ML-r2SCAN+U gives Ra2NiWO6 (Fm-3m) (remark: without LO-TO splitting) an ω_max(Γ) of 795 cm^-1.